ML-r2SCAN+rVV10 gives β-BiKSe2 an energy separation ΔE to the next valence band of 0.35 eV.

ML-r2SCAN+rVV10 predicts that GeNI [R-3m] (at 300 K) has a lattice thermal conductivity of a polycrystal with 100 nm grains of 5 W m-1 K-1.

ML-r²SCAN predicts that ZnCo2B2 [Cmmm] has a mass density of 7.5 g cm⁻³.

ML-r2SCAN+rVV10 gives C14H14FeN10 [P-1] an energy offset ΔE to the next same-spin valence band of 0.04 eV.

ML-r²SCAN gives SnNi2YSb [P4/nmm] a max. atomic-sphere spin moment m_s of 0.4 μB.

ML-r²SCAN predicts that CrAuN4 [P2/m] (at 300 K) has a median v_g (heat carriers) of 3.5 km/s.

ML-r2SCAN+rVV10 predicts that CaIn2SnSb2 [Pmc21] has an interband imaginary permittivity ε″ at 3 eV of 17.

ML-r2SCAN+rVV10 predicts that InAgTeSe [I212121] has an electron effective mass along c of 0.07 mₑ.

ML-r2SCAN+rVV10 gives ordered Cs0.5K0.5F [P4/nmm] a phonon contribution to the Helmholtz free energy (T = 298 K) of -41 meV/atom.

ML-r2SCAN with HSE06's shift gives non-crystalline Ta18.5Bi9.9Ti3.5O68.1 (remark: a learned potential made the glass; this method failed a lab check) a n at 633 nm of 2.24.

ML-r²SCAN gives La3Pt3Al8 [C2/m] an interband imaginary permittivity ε″ at 1.5 eV of 29.

ML-r2SCAN+U predicts that TaMn2Fe3(PO4)6 [P1] has a hole DOS effective mass of 5 mₑ.

ML-r²SCAN predicts that Co2Hf2ScNi5 [P21/m] has a cell volume per atom of 13 Å³ per atom.

ML-r²SCAN gives Al2Zr3Ca3 [Cmcm] a mean sound speed of 3.1 km/s.

ML-r2SCANh predicts that HfCu2O5 [P21/m] has a mass density of 7.2 g cm⁻³.

ML-r2SCAN shifted to the HSE06 gap gives AuZnS2O8 [C2/m] a photon energy at which the direct absorption coefficient reaches 1 μm⁻¹ of 2.5 eV.